Machine-learning estimates, not calculations

Compound & Method & Remark & Interfacial work of separation [J/m2] \\
\hline
cubic Ge(110)/orthorhombic Sr3GeO(100) interface & estimated r²SCAN+rVV10 & - & 1.62 \\
Al(111)/BaSO4(100) (baryte structure) interface & estimated r²SCAN+rVV10 & this method failed a lab check: a work of adhesion's change between two substrates & 0.62 \\
orthorhombic SrHfO3(010)/cubic RbH(100) interface & estimated r²SCAN+rVV10 & - & 1.63 \\
Pmmn CuTe(001) on P4/nmm BaHBr(001) & estimated r²SCAN+rVV10 & this method failed a lab check: work of separation & 0.22 \\
hexagonal Ti2GaC(0001)/monoclinic La2Si2O7(011) interface & estimated r²SCAN+rVV10 & this method failed a lab check: work of separation & 1.78 \\
tetragonal Fe2B(001)/cubic Mo3Ge(100) interface & estimated r²SCAN+rVV10 & - & 4.73 \\
rhombohedral Pd20Te7(01-12)/cubic Rh(110) interface & estimated r²SCAN+rVV10 & - & 3.3 \\
TiSi2(111) (Fddd)/hexagonal Pd2Si(10-10) interface & estimated r²SCAN+rVV10 & - & 2.95 \\
P4/mmm CoPt(101) on P21/m V2O5(001) & estimated r²SCAN+rVV10 & this method failed a lab check: work of separation & 1.02 \\
P4/mbm YB4(100) on Im-3m Ta(110) & estimated r²SCAN+rVV10 & - & 3.15 \\
orthorhombic SrTa2O6(001)/cubic AgI(110) interface & estimated r²SCAN+rVV10 & - & 0.35 \\
Im-3m Nb(110) on P63/mcm Hf5Si3(10-11) & estimated r²SCAN+rVV10 & - & 3.79 \\
rhombohedral Pt2Te3(0001)/orthorhombic Zr3AlN(001) interface & estimated r²SCAN+rVV10 & - & 1.73 \\
cubic KH(110)/cubic Mg2Ge(110) interface & estimated r²SCAN+rVV10 & - & 0.83 \\
orthorhombic Ta3N5(001)/TiO2(101) (I41/amd) interface & estimated r²SCAN+rVV10 & - & 2.02 \\
P3121 IrGe4(0001) on P63/mmc Ti2AlC(0001) & estimated r²SCAN+rVV10 & - & 4.28 \\
orthorhombic ZrPtGe(001)/tetragonal LaOBr(001) interface & estimated r²SCAN+rVV10 & this method failed a lab check: work of separation & 0.55 \\
Fm-3m GeTe(111) on Cmc21 Rb2S3(110) & estimated r²SCAN+rVV10 & - & 0.42 \\
orthorhombic CaTiO3(100)/rhombohedral Bi2GeTe4(0001) interface & estimated r²SCAN+rVV10 & - & 0.28 \\
orthorhombic Nb2B3(010)/hexagonal AuSn(10-11) interface & estimated r²SCAN+rVV10 & - & 3.03 \\
orthorhombic Sr3Sn2O7(100)/rhombohedral CuAlO2(01-12) interface & estimated r²SCAN+rVV10 & - & 1.05 \\
orthorhombic Sr3SiO(010)/orthorhombic LiC(011) interface & estimated r²SCAN+rVV10 & - & 0.82 \\
tetragonal Fe2B(001)/tetragonal SrO2(001) interface & estimated r²SCAN+rVV10 & this method failed a lab check: work of separation & 4.28 \\
P4/mmm NbRu(111) on P3121 BeF2(10-10) & estimated r²SCAN+rVV10 & this method failed a lab check: work of separation & 1.08 \\